Approximate values from a learned model for known or invented materials (not calculations).

When amorphous 46.1Al2O3–43.8ZnO–10.2Ta2O5 (mol%) is calculated with ML-r2SCAN with HSE06's shift (remark: a learned potential made the glass; this method failed a lab check), the estimated optical band gap Eg from the Tauc plot is 4.82 eV. We ran ML-r²SCAN on orthorhombic Nd4Hf2Se5S5 in #39 and found that its static dielectric constant ε0 is 23.1. When 4H-SiC with a Hf0.9Al0.1O1.95 overlayer is calculated with ML-r2SCAN with hybrid band edges (remark: a learned potential made the glass; this method failed a lab check), the conduction band step from 4H-SiC to Hf0.9Al0.1O1.95 is 0.94 eV. We ran ML-r2SCAN with hybrid band edges on Ge with a Nd0.8Ta0.2O1.7 overlayer (remark: a learned potential made the glass; this method failed a lab check; 4f levels left out) and found that its conduction band step from Ge to Nd0.8Ta0.2O1.7 is 2.66 eV. We ran an ML model of a dielectric-dependent hybrid + spin-orbit coupling on BaZr0.5Ti0.5O3/BaSnO3 on AgNbO3(001) (remark: this method failed a lab check) and found that its conduction band step from BaZr0.5Ti0.5O3 to BaSnO3 is -1.05 eV. When the interface between crystalline Sr3Zn and Al2O3 is calculated with ML-r²SCAN (remark: a learned potential made the glass; this method failed a lab check), the Φm,eff is 3.21 eV. When vanadium replacing silicon in monoclinic Cu2MgSiSeS3 in #8 is calculated with ML-r2SCAN with HSE06 band edges (remark: further charges may be stable), the (0/-) defect level above the top of the valence band is 1.32 eV. We ran ML-r²SCAN on rhombohedral YOF in #166 and found that its static dielectric constant ε0 is 11.9. We ran ML-r²SCAN on tetragonal InZr2N2 in #129 and found that its plasma energy is 4.30 eV. When a (001) slab of triclinic CuMg2(VO4)2 in #2 (from the bulk band edges) is calculated with ML-HSE06, the ionization potential is 8.40 eV. When trigonal In6AsP5 in #157 is calculated with ML-r²SCAN, the compression modulus is 66 GPa. When a (122) slab of orthorhombic Ti2GeSi3 in #38 is calculated with ML-RPBE, the E_ads(O) from RPBE is -1.25 eV.